Crystal; Symmetry; Functional; Unscreened Drude plasma energy [eV]
PtV3Ta2; #194; ML-r2SCAN meta-GGA; 3.2
Al2Zn7Ag2; #44; ML-r2SCAN meta-GGA; 6.8
PtPd2Te; #187; ML-r2SCAN meta-GGA; 5.1
In2As; P63/mmc; ML-r2SCAN+rVV10; 5.0
Ca2TaAl3Ni2Ir7; R-3c; ML-r2SCAN meta-GGA; 2.9
YbAs; Fm-3m; ML-r2SCAN meta-GGA; 3.2
TaFeRhPt; Pmmm; ML-r2SCAN meta-GGA; 4.2
Pt12MoSnZn2; #12; ML-r2SCAN meta-GGA; 2.9
Mg3Bi3Te8Ir3Au; #166; ML-r2SCAN+rVV10; 2.2
Ni6ZrMg5; #65; ML-r2SCAN meta-GGA; 4.2
ZnIr3Mo2; #123; ML-r2SCAN meta-GGA; 6.6
Mg2Pd8Ta; #12; ML-r2SCAN meta-GGA; 3.3